Surrogate-model predictions for known or invented materials (not simulated directly):

With ML-r2SCAN+rVV10, we obtain for the (120) surface of N₇Te₁₂ in P-1 an E_surf of 0.21 J/m².

With an ML model of the study of adsorption in HSE06+D4 (starting from r2SCAN's structures), we obtain for the (001) surface of OsAg₂Pt in P4/mmm an adsorption energy ΔE_O calculated with HSE06+D4 of 2.10 eV.